formula, theory, remark, barrier height for electrons going from the first layer to the second layer [eV]
"BiAl0.75Sc0.25O3/AgSbO3 heterojunction, (001) orientation, at the in-plane lattice constant of PrScO3", an ML model of a dielectric-dependent hybrid+SOC, this method failed a lab check, -1.87
β-AlGaO3/β-Al1.5In0.25Ga0.25O3 on β-AlGaO3(−201), an ML model of a dielectric-dependent hybrid+SOC, this method failed a lab check, 0.12
"β-AlGaO3/β-Al0.75Ga1.25O3 heterojunction, (001) orientation, at the in-plane lattice constant of β-AlIn0.25Ga0.75O3", an ML model of a dielectric-dependent hybrid+SOC, this method failed a lab check, -0.28
"β-Al0.75In0.25GaO3/β-Al0.5In0.25Ga1.25O3 heterojunction, (−201) orientation, at the in-plane lattice constant of β-In0.25Ga1.75O3", an ML model of a dielectric-dependent hybrid+SOC, this method failed a lab check, -0.23
"BiAl0.75Ga0.25O3/LaScO3 heterojunction, (001) orientation, at the in-plane lattice constant of LaGaO3", an ML model of a dielectric-dependent hybrid+SOC, this method failed a lab check, 2.47
"KTa0.5Sb0.5O3/Ba0.5Ca0.5SnO3 heterojunction, (001) orientation, at the in-plane lattice constant of GdScO3", an ML model of a dielectric-dependent hybrid+SOC, this method failed a lab check, -0.97
"SrHfO3/K0.5Na0.5SbO3 heterojunction, (001) orientation, at the in-plane lattice constant of K0.5Ag0.5TaO3", an ML model of a dielectric-dependent hybrid+SOC, this method failed a lab check, -4.04
"BiGaO3/SrTiO3 heterojunction, (001) orientation, at the in-plane lattice constant of SrTiO3", an ML model of a dielectric-dependent hybrid+SOC, this method failed a lab check, -0.33
"KTaO3/AgTaO3 heterojunction, (001) orientation, at the in-plane lattice constant of SrSnO3", an ML model of a dielectric-dependent hybrid+SOC, this method failed a lab check, 0.15
"β-Al0.25Ga1.75O3/β-Al0.75In0.5Ga0.75O3 heterojunction, (001) orientation, at the in-plane lattice constant of β-AlGaO3", an ML model of a dielectric-dependent hybrid+SOC, this method failed a lab check, -0.26
"KNb0.25Sb0.75O3/YInO3 heterojunction, (001) orientation, at the in-plane lattice constant of NdScO3", an ML model of a dielectric-dependent hybrid+SOC, this method failed a lab check, 2.53
"NaNbO3/SrSn0.5Ti0.5O3 heterojunction, (001) orientation, at the in-plane lattice constant of KTaO3", an ML model of a dielectric-dependent hybrid+SOC, this method failed a lab check, 1.67
"β-Al1.5In0.25Ga0.25O3/β-AlIn0.25Ga0.75O3 heterojunction, (010) orientation, at the in-plane lattice constant of β-Al0.5In0.25Ga1.25O3", an ML model of a dielectric-dependent hybrid+SOC, this method failed a lab check, -0.35
"β-Bi1.25La0.25Ga0.5O3/β-Al0.5In0.25Ga1.25O3 heterojunction, (001) orientation, at the in-plane lattice constant of β-Al0.75In0.25GaO3", an ML model of a dielectric-dependent hybrid+SOC, this method failed a lab check, 0.80
"AgNbO3/K0.5Ag0.5TaO3 heterojunction, (001) orientation, at the in-plane lattice constant of Ba0.5Sr0.5TiO3", an ML model of a dielectric-dependent hybrid+SOC, this method failed a lab check, 0.71
"β-AlGaO3/β-In0.25Ga1.75O3 heterojunction, (001) orientation, at the in-plane lattice constant of β-AlIn0.25Ga0.75O3", an ML model of a dielectric-dependent hybrid+SOC, this method failed a lab check, -1.11
"Ca0.5Pb0.5SnO3/NaTaO3 heterojunction, (001) orientation, at the in-plane lattice constant of Na0.5Ag0.5NbO3", an ML model of a dielectric-dependent hybrid+SOC, this method failed a lab check, -0.27
β-Al0.25In0.5Ga1.25O3/β-LuIn0.25Ga0.75O3 on β-Al1.5Ga0.5O3(010), an ML model of a dielectric-dependent hybrid+SOC, this method failed a lab check, 1.01
"BaSnO3/Ba0.5Sr0.5HfO3 heterojunction, (001) orientation, at the in-plane lattice constant of BaSnO3", an ML model of a dielectric-dependent hybrid+SOC, this method failed a lab check, 3.05
BiAlO3/LaAl0.5Sc0.5O3 on BaSn0.5Ti0.5O3(001), an ML model of a dielectric-dependent hybrid+SOC, this method failed a lab check, 2.81
"PbZr0.75Sn0.25O3/PbZrO3 heterojunction, (001) orientation, at the in-plane lattice constant of SrTiO3", an ML model of a dielectric-dependent hybrid+SOC, this method failed a lab check, 0.20
"Ba0.5Pb0.5Hf0.25Ti0.75O3/Sr0.5Pb0.5TiO3 heterojunction, (001) orientation, at the in-plane lattice constant of KTa0.75Nb0.25O3", an ML model of a dielectric-dependent hybrid+SOC, this method failed a lab check, 0.20
"Sr0.5Pb0.5TiO3/Ba0.5Pb0.5ZrO3 heterojunction, (001) orientation, at the in-plane lattice constant of La0.5Bi0.5ScO3", an ML model of a dielectric-dependent hybrid+SOC, this method failed a lab check, 1.21
"Ca0.5Pb0.5HfO3/PbSnO3 heterojunction, (001) orientation, at the in-plane lattice constant of K0.5Ag0.5NbO3", an ML model of a dielectric-dependent hybrid+SOC, this method failed a lab check, -1.79
"β-AlIn0.25Ga0.75O3/β-Al0.5In0.5GaO3 heterojunction, (−201) orientation, at the in-plane lattice constant of β-Ga2O3", an ML model of a dielectric-dependent hybrid+SOC, this method failed a lab check, -0.53
"β-Ga2O3/β-Al1.5Ga0.5O3 heterojunction, (−201) orientation, at the in-plane lattice constant of β-AlIn0.25Ga0.75O3", an ML model of a dielectric-dependent hybrid+SOC, this method failed a lab check, 1.22
"KTa0.5Sb0.5O3/Ba0.5Sr0.5Hf0.75Ti0.25O3 heterojunction, (001) orientation, at the in-plane lattice constant of K0.5Na0.5Nb0.5Sb0.5O3", an ML model of a dielectric-dependent hybrid+SOC, this method failed a lab check, -0.24
β-AlGaO3/β-Al0.75Ga1.25O3 on β-Al1.5In0.5O3(001), an ML model of a dielectric-dependent hybrid+SOC, this method failed a lab check, -0.27
"BaSn0.5Ti0.5O3/PbZrO3 heterojunction, (001) orientation, at the in-plane lattice constant of PbHf0.25Sn0.75O3", an ML model of a dielectric-dependent hybrid+SOC, this method failed a lab check, -0.20
"β-Al1.25In0.5Ga0.25O3/β-Ga2O3 heterojunction, (001) orientation, at the in-plane lattice constant of β-Al1.5In0.25Ga0.25O3", an ML model of a dielectric-dependent hybrid+SOC, this method failed a lab check, -0.39
"PbSnO3/NaSbO3 heterojunction, (001) orientation, at the in-plane lattice constant of LaAl0.25Sc0.75O3", an ML model of a dielectric-dependent hybrid+SOC, this method failed a lab check, -1.37
"Sr0.5Pb0.5TiO3/CaZrO3 heterojunction, (001) orientation, at the in-plane lattice constant of KTa0.75Nb0.25O3", an ML model of a dielectric-dependent hybrid+SOC, this method failed a lab check, 2.10